Surrogate-model predictions

At the estimated r2SCAN+rVV10 level, B2 TlCl (110) covered by cementite-type Cr₃C (011) (remark: this method failed a lab check: work of separation) shows an interface separation energy of 1.48 J m-2.

According to estimated r2SCAN+rVV10, Fm-3m Co(111) on Im-3m Na(100) has an interface separation energy of 1.35 J m-2.

At the estimated r2SCAN+rVV10 level, I4/m Nb5Se4(100) on P-3m1 CaZn2As2(0001) (remark: this method failed a lab check: work of separation) shows an interface separation energy of 0.39 J m-2.

According to estimated r2SCAN+rVV10, monoclinic ScNbO₄ (010) covered by orthorhombic TcP₃ (100) has an interface separation energy of 0.71 J m-2.

At the estimated r2SCAN+rVV10 level, orthorhombic PbO (100) covered by tetragonal Mo₅Si₃ (101) (remark: this method failed a lab check: work of separation) shows an interface separation energy of 1.03 J m-2.

At the estimated r2SCAN+rVV10 level, P6/mmm ScB2(10-11) on P21/m Ir4Si5(001) shows an interface separation energy of 3.18 J m-2.

At the estimated r2SCAN+rVV10 level, rhombohedral RbLaS₂ (0001) covered by face-centered cubic Al (111) (remark: this method failed a lab check: work of separation) shows an interface separation energy of 0.23 J m-2.

According to estimated r2SCAN+rVV10, AlB2-type ThNi₂ (0001) covered by face-centered cubic Th (100) has an interface separation energy of 3.89 J m-2.

According to estimated r2SCAN+rVV10, orthorhombic GaO₂H (100) covered by cubic CoAl (100) (remark: this method failed a lab check: work of separation) has an interface separation energy of 1.44 J m-2.

According to estimated r2SCAN+rVV10, hexagonal Hf₂S (0001) covered by CuAu-type NbIr (110) has an interface separation energy of 4.79 J m-2.

At the estimated r2SCAN+rVV10 level, tetragonal Sr₂ZnN₂ (001) covered by 3C-Ag (111) (remark: this method failed a lab check: work of separation) shows an interface separation energy of 0.83 J m-2.

According to estimated r2SCAN+rVV10, P63/mmc Lu(0001) on Fd-3m Fe3O4(110) has an interface separation energy of 3.81 J m-2.

At the estimated r2SCAN+rVV10 level, orthorhombic CaAg (010) covered by orthorhombic Cu₃Ge (100) shows an interface separation energy of 1.76 J m-2.

According to estimated r2SCAN+rVV10, rhombohedral perovskite CsGeI₃ (11-20) covered by yellow TlI (010) has an interface separation energy of 0.14 J m-2.

According to estimated r2SCAN+rVV10, I4/mmm Pa(110) on P213 PtAl(110) has an interface separation energy of 4.27 J m-2.

At the estimated r2SCAN+rVV10 level, tetragonal VNi₃ (001) covered by MgCu2-type ScNi₂ (100) shows an interface separation energy of 4.81 J m-2.

According to estimated r2SCAN+rVV10, tetragonal CuAl₂ (211) covered by tetragonal Pt₃Ge (101) has an interface separation energy of 3.59 J m-2.

According to estimated r2SCAN+rVV10, hexagonal LaSeF (10-14) covered by 3C-Ag (100) (remark: this method failed a lab check: work of separation) has an interface separation energy of 0.86 J m-2.

At the estimated r2SCAN+rVV10 level, cubic antiperovskite Ca₃PN (110) covered by tetragonal AlGaAs₂ (112) [zincblende (110)] shows an interface separation energy of 1.02 J m-2.

At the estimated r2SCAN+rVV10 level, rhombohedral Zr₃O (10-11) covered by body-centered cubic Li (110) shows an interface separation energy of 1.72 J m-2.

At the estimated r2SCAN+rVV10 level, trigonal BiPO₄ (10-10) covered by cubic HfRu (110) (remark: this method failed a lab check: work of separation) shows an interface separation energy of 2.01 J m-2.

At the estimated r2SCAN+rVV10 level, Fd-3m YRh2(100) on C2/m TaSb2(10-1) shows an interface separation energy of 2.27 J m-2.

According to estimated r2SCAN+rVV10, monoclinic Nb₂Se (100) covered by tetragonal Ti₅Se₄ (100) has an interface separation energy of 1.66 J m-2.

According to estimated r2SCAN+rVV10, Ir(001) on Si-ended RuSi(111) (caesium chloride structure) (remark: this method has passed no lab check, and failed one on pairs that react) has a work of interfacial separation per unit area of 4.87 J m-2.

According to estimated r2SCAN+rVV10, orthorhombic Sr₃GeO (100) covered by cubic SrMg (110) (remark: this method failed a lab check: work of separation) has an interface separation energy of 0.73 J m-2.

According to estimated r2SCAN+rVV10, cubic ErSb (100) covered by cubic ScAs (100) has an interface separation energy of 0.87 J m-2.

At the estimated r2SCAN+rVV10 level, Pnma Ni3B(001) on P-3m1 Ag2BaS2(10-11) (remark: this method failed a lab check: work of separation) shows an interface separation energy of 1.95 J m-2.

At the estimated r2SCAN+rVV10 level, B2 YbIn (110) covered by orthorhombic Pd₂B (101) shows an interface separation energy of 3.14 J m-2.

According to estimated r2SCAN+rVV10, chalcopyrite AgAlTe₂ (110) covered by face-centered cubic Pd (100) (remark: this method failed a lab check: work of separation) has an interface separation energy of 2.2 J m-2.

At the estimated r2SCAN+rVV10 level, monoclinic ScAl₃N₄ (010) [wurtzite (11-20)] covered by MAX-phase Zr₂InN (0001) (remark: this method failed a lab check: work of separation) shows an interface separation energy of 2.58 J m-2.

According to estimated r2SCAN+rVV10, γ-Ni (100) covered by cubic TaN (100) has an interface separation energy of 3.35 J m-2.

According to estimated r2SCAN+rVV10, cubic BaSnO₃ (110) covered by hexagonal LaGa₂ (10-11) (remark: this method failed a lab check: work of separation) has an interface separation energy of 2.21 J m-2.